Estimates for ideal, clean interfaces

* WSi2 (001)/TlCl (110): estimated r2SCAN+rVV10 (remark: this method failed a lab check: work of separation) work per unit area to separate the interface into two free surfaces 0.74 J/m²
* Ti3O (0001)/ZnTe (111)B: estimated r2SCAN+rVV10 (remark: this method failed a lab check: work of separation) work per unit area to separate the interface into two free surfaces 2.38 J/m²
* HgCdO2 (010)/InSb (110): estimated r2SCAN+rVV10 work per unit area to separate the interface into two free surfaces 0.85 J/m²
* Fd-3m PrPt2(110) on I4/mmm TiAl3(001): estimated r2SCAN+rVV10 work per unit area to separate the interface into two free surfaces 3.66 J/m²